These calculated values have been blurred a little, so none is exact

monoclinic ZrO2, nearest-neighbor pair of yttrium in place of one zirconium atom and fluorine replacing an oxygen atom by approximate HSE06 => thermodynamic +1/0 level above the valence band -0.1 eV
bulk 2H-WS2, interstitial H beside Re substituting for W by approximate HSE06 => transition level for +2/0 relative to the VBM 0.4 eV
4H-SiC, Si vacancy as a nearest neighbour of one P atom in place of a host C atom by approximate HSE06 (remark: P_C–v_Si can rearrange into a lower defect) => energy of the -2/-3 transition above the valence band top 2.71 eV
monoclinic HfO2 in P21/c, vacancy of Hf next to a vacancy of O by approximate HSE06 (remark: v_Hf–v_O(-4) may not be converged) => -3/-4 thermodynamic level (from VBM) 5.63 eV
C in Fd-3m, one P atom in place of a host C atom next to the H_i defect by approximate HSE06 (remark: P_C–H_i(+2) is lower with its parts further apart) => transition level above valence band (+2/+1) 0.77 eV
orthorhombic Si2N2O, nearest-neighbor pair of P at a Si site and B on the Si site by approximate HSE06 => transition level above valence band (0/-2) 5.33 eV
monoclinic Ga2O3, Ga monovacancy in the first coordination shell of one In atom in place of a host Ga atom by approximate HSE06 (remark: In_Ga–v_Ga(+1) can rearrange into a lower defect; In_Ga–v_Ga can rearrange into a lower defect; the host may rearrange around In_Ga–v_Ga(+1)) => +1/0 level relative to the VBM 0.76 eV
silicon, single Pt atom replacing Si adjacent to a single Ga atom replacing Si by approximate HSE06 => 0/-1 thermodynamic level (from VBM) 0.55 eV
wurtzite GaN in P63mc, C on N's site next to Zn on Ga's site by approximate HSE06 => (+4/-1) level measured from the valence band maximum 0.77 eV